| crystal | theory | remark | estimated optical band gap (Tauc) [eV] |
|---|---|---|---|
| amorphous Te$_{0.78}$Ga$_{0.22}$ | ML-r²SCAN with HSE06's shift | a learned potential made the glass; this method failed a lab check | 0.68 |
| amorphous Ge$_{0.4}$Se$_{0.35}$Si$_{0.25}$ | ML-r²SCAN with HSE06's shift | a learned potential made the glass; this method failed a lab check | 0.94 |
| amorphous Si$_{0.48}$Hf$_{0.46}$La$_{0.06}$O$_x$ | ML-r²SCAN with HSE06's shift | a learned potential made the glass; this method failed a lab check | 6.04 |
| amorphous Te$_{0.45}$Se$_{0.28}$As$_{0.24}$Ge$_{0.03}$ | ML-r²SCAN with HSE06's shift | a learned potential made the glass; this method failed a lab check | 0.87 |